# A fitted model's guesses for real and hypothetical materials (not simulated directly)

| formula | symmetry | case | functional | result |
|---|---|---|---|---|
| SrGeB2S6 | No. 1 | at 300 K | ML-DFT-r2SCAN | lattice thermal conductivity κl in the c direction 2.6 W/m·K |
| ZrHfTi4 | No. 38 | - | ML-DFT-r2SCAN | Poisson's ratio ν 0.30 |